Output of a DFT surrogate for possibly hypothetical materials (not simulated directly)

| Crystal | Theory | Remark | Static dielectric constant |
|---|---|---|---|
| amorphous Ta₂O₅-ZnO (47.1 mol% Ta₂O₅, balance ZnO) | ML-r2SCAN | a learned potential made the glass | 17.6 |